Machine-learning estimates, not calculations

zircon, ZrSiO4, substitutional Br on the O site and one S atom in place of a host O atom side by side; surrogate HSE06 (remark: shallow levels aren't counted); energy of the +3/+1 transition above the valence band top: 1.43 eV